Estimates for ideal, clean interfaces

ML-r2SCAN+rVV10 predicts that tetragonal Ni$_3$P(110) on cubic LaMg(100) has an ideal work of separation (W$_{sep}$) of 2.9 J/m2.
ML-r2SCAN+rVV10 gives Fm-3m RbF(100) on Cmcm NaAlF4(010) an ideal work of separation (W$_{sep}$) of 0.4 J/m2.
ML-r2SCAN+rVV10 predicts that cubic ScS(100) on tetragonal MoO$_2$(100) has an ideal work of separation (W$_{sep}$) of 1.9 J/m2.
ML-r2SCAN+rVV10 predicts that tetragonal Pd$_4$S(100) on cubic V$_3$Ge(111) has an ideal work of separation (W$_{sep}$) of 4.5 J/m2.
ML-r2SCAN+rVV10 predicts that Zr(0001) on N-ended Ta2N(−12−11) (ε-Fe2N structure) (remark: this method has passed no lab check, and failed one on pairs that react) has a separation work of 4.7 J/m2.
ML-r2SCAN+rVV10 gives hexagonal VB$_2$(10$\bar{1}$2) on trigonal CaMg$_2$As$_2$(10$\bar{1}$1) (remark: this method failed a lab check: work of separation) an ideal work of separation (W$_{sep}$) of 1.7 J/m2.
ML-r2SCAN+rVV10 gives R-3c Ga2O3(01-12) on P42/nmc HfO2(100) an ideal work of separation (W$_{sep}$) of 2 J/m2.
ML-r2SCAN+rVV10 gives Cu3Au-type NbIr$_3$(100) on cubic LiBr(110) (remark: this method failed a lab check: work of separation) an ideal work of separation (W$_{sep}$) of 0.9 J/m2.